ML-r2SCAN predicts that K2Cs(NH2)3 in P42/m has an effective mass of electrons along the crystallographic c axis of 0.47 mₑ.

ML-r2SCAN+rVV10 gives ordered GdOI0.5Br0.5 in P4mm an effective mass of electrons along the crystallographic c axis of 12.9 mₑ.

ML-r2SCAN+rVV10 predicts that BiGeTe3 in P-31m has an effective mass of electrons along the crystallographic c axis of 0.265 mₑ.

ML-r2SCAN+rVV10 gives Pb2Cu(OH)4Cl2 in P4mm an effective mass of electrons along the crystallographic c axis of 16.1 mₑ.